# Estimates from a network trained on simulations for real and hypothetical materials

- tetragonal AlGaAs2(100) [zincblende (110)] on SiO2(100) (I-42d): ML-r2SCAN+rVV10 (remark: this method failed a lab check) work of separation 1.9 J m⁻²
- cubic SiGe(110) on cubic V3Si(100), fit 2: ML-r2SCAN+rVV10 (remark: this method failed a lab check) work of separation 3.4 J m⁻²
- Fm-3m RbCl(110) on Fdd2 Sr3P4(110), fit 2: ML-r2SCAN+rVV10 (remark: this method failed a lab check) work of separation 0.5 J m⁻²
- bixbyite-type Pr2O3(110) on monoclinic AlNbO4(110): ML-r2SCAN+rVV10 (remark: this method failed a lab check) work of separation 1.9 J m⁻²
- cubic BaSe(100) on hexagonal WTe2(0001): ML-r2SCAN+rVV10 (remark: this method failed a lab check) work of separation 0.3 J m⁻²
- orthorhombic CaSnO3(001) on tetragonal CuGaSe2(101): ML-r2SCAN+rVV10 (remark: this method failed a lab check) work of separation 0.9 J m⁻²
- B2 SmRh(110) on orthorhombic ZrSi(111): ML-r2SCAN+rVV10 (remark: this method failed a lab check) work of separation 2.8 J m⁻²
- P-4m2 Si3Ge(210) [diamond structure (310)] on R3m GeTe(11-20): ML-r2SCAN+rVV10 (remark: this method failed a lab check) work of separation 1.3 J m⁻²
- monoclinic Gd3BiO3(100) on tetragonal CuGaSe2(110): ML-r2SCAN+rVV10 (remark: this method failed a lab check) work of separation 1.0 J m⁻²
- cubic BeS(110) on cubic SrPd2(111): ML-r2SCAN+rVV10 (remark: this method failed a lab check) work of separation 1.0 J m⁻²
- rhombohedral Ti5Al2C3(0001) on monoclinic HgCdO2(11-1): ML-r2SCAN+rVV10 (remark: this method failed a lab check) work of separation 5.4 J m⁻²
- tetragonal Zr2Ni(211) on tetragonal AlInAs2(100) [zincblende (110)]: ML-r2SCAN+rVV10 (remark: this method failed a lab check) work of separation 2.5 J m⁻²